Properties predicted by machine learning for known or invented materials (not first-principles results):

Calculations on glassy Ta11.6Si11.6Al10.9O61.4N4.6 with ML-HSE06 hybrid DFT (remark: a learned potential made the glass) yield an estimated gap with tail states of 4.30 eV.
Calculations on Si0.91Y0.09O1.146N0.539 glass with ML-HSE06 hybrid DFT (remark: a learned potential made the glass) yield an estimated gap with tail states of 4.57 eV.
With ML-HSE06 hybrid DFT, we obtain for Si0.48Sr0.44Sc0.08O0.891N0.419 glass (remark: a learned potential made the glass) an estimated gap with tail states of 3.82 eV.
Calculations on Si25Sb4S71 glass with ML-HSE06 hybrid DFT (remark: a learned potential made the glass) yield an estimated gap without tail states of 3.36 eV.
With ML-r2SCAN+D3, we obtain for As31C6Te63 glass (remark: a learned potential made the glass) an estimated gap without tail states of 0.99 eV.
Calculations on amorphous Ge39Se42Te19 with ML-HSE06 hybrid DFT (remark: a learned potential made the glass) yield an estimated gap without tail states of 1.67 eV.
Calculations on Ge36Si8Ga3Te27S26 glass with ML-HSE06 hybrid DFT (remark: a learned potential made the glass) yield an estimated gap without tail states of 1.71 eV.
With ML-HSE06 hybrid DFT, we obtain for 53.4Al2O3-16.1La2O3-30.5SiO2 glass (mol%) (remark: a learned potential made the glass) an estimated gap with tail states of 5.46 eV.